Surrogate-model predictions

Compound & Method & Work of separation W$_{sep}$ [J/m^2] \\
\hline
I4/mmm SrGa4(112) on Im-3m K(110) & ML-predicted r2SCAN+rVV10 & 0.8 \\